compound	symmetry	system	method	remark	result
MoSc23Se24S24	P1, triclinic	-	ML-r2SCAN	-	electronic contribution to the dielectric constant from r2SCAN 8.7
Sc4Ag2O7	P63/mmc, hexagonal	silver-on-scandium antisite (Ag_Sc), under the most favorable growth conditions for the defect	ML-r2SCAN with HSE06 band edges	further charges may be stable	energy of defect formation with the Fermi level at the gap centre 0.96 eV